Estimates, from a fitted model

ML-estimated formation energy [eV atom⁻¹]:
Lu6ZnS10 = -2.1
Cu10Hf7 = -0.15
Ba5Sb3O [I4/mcm] = -1.6
Ce3H9O21SiTi7 = -2.7
PtV2 = -0.38
cubic perovskite F3RbSr = -3.7
CuNi12 = -0.03
CoWS4 = -0.56
C0.97B0.03 = 0.01
CoGe2 = -0.14
BeO4Se [I-4, tetragonal] = -1.5
IrS = -0.36
Mn2TlO2 [Imma] = -1.5
KTe2 = -0.62
ScAlI4S = -1.3
Sm4Te5 = -1.7
RbTe2Yb = -1.5
Ca3Ga2O6 = -2.8
AgRbS = -0.79
In2Si2Ba2O9 = -2.9
La11B8 [Pbam] = -0.30
CdCe2N3 = -1.3
PrTlF4 = -3.5
Cs2O4W = -2.4